{"formula": "tetragonal AuBiDySi2", "sg": "I-4m2", "xc": "ML-r2SCAN", "room-temperature resistivity [uOhm cm]": 31.1}